# Machine-learning estimates (not first-principles results)

Formula	Space group	Functional	R2SCAN gap without the coupling [eV]
Na2Sc2Te4MoBr9	P-1	ML-DFT (r2SCAN)	1.15